Provenance: each value below was estimated by a machine-learned model emulating the named method, and none was calculated or measured. Some random noise has been added.

For the interfacial dopant segregation energy for the Al_Si substitutional defect at the interface of Hf₅Ge₃ (Mn5Si3 type) on Si (001) (remark: an idealized interface), the surrogate r2SCAN value is -1.39 eV.
For reference, the surrogate r2SCAN relaxed separation work for Ni (001)/MgGa₂O₄ (001) with a sheet density of 8.7e14 chlorine atoms per cm² between film and substrate (remark: not checked against measurements) is 0.03 J m-2.
Note on interstitial Cu neighboring interstitial vanadium in zinc-blende SiGe (ordered alloy): binding energy E$_b$ (neutral pair from neutral constituents, positive = bound) with surrogate HSE06 is 0.96 eV.
The surrogate HSE06 result for the pairing energy (positive means attraction) for neutral pair from neutral constituents of Na on Si's site next to S on Ge's site in zinc-blende SiGe (F-43m, an ordered alloy) is 3.34 eV.
Entry for a cluster of two In substituted next to a vacancy in Ge (remark: all defects neutral): surrogate HSE06 total vacancy-dopant binding energy = 2.2 eV.
For the vacancy-centred N4V cluster in diamond cubic Si (No. 227) after capturing a single titanium interstitial (remark: all defects neutral), the surrogate HSE06 interstitial-to-cluster binding energy is 0.40 eV.
In surrogate r2SCAN, the interfacial work of separation associated with the Sb (0001)/La₂SiO₅ (100) interface after the addition of 11.4 atoms of fluorine per square nanometre (remark: not checked against measurements) is 0.9 J m-2.
Checked the surrogate HSE06 binding energy (neutral defects, energy released on pairing) for substitutional vanadium on the Ge site paired with substitutional C on the Ge site in zincblende SiGe (compositionally ordered alloy) and got 0.6 eV.
Modelling Tl (0001)/MgB₂ (101̄1) with sulfur at 1.25 monolayer coverage between film and substrate (remark: this method has passed no lab check, and failed one on pairs that react) with surrogate r2SCAN+rVV10, one finds that the work of adhesion (energy per area to part the interface into relaxed surfaces, leaving the impurity where the energy is lower) is 1.4 J m-2.
Within surrogate HSE06, the E_bind for neutral pair from neutral constituents (positive if bound) for the complex formed by Ag replacing Si and Pd replacing Si in zinc-blende Si0.5Ge0.5 (F-43m, ordered mixed crystal) comes to 0.4 eV.
The surrogate HSE06 value of the Eb (positive means attraction) for neutral pair from neutral constituents for Zr on Si's site next to interstitial C in zinc-blende SiGe (F-43m, an ordered alloy) is about 1.4 eV.
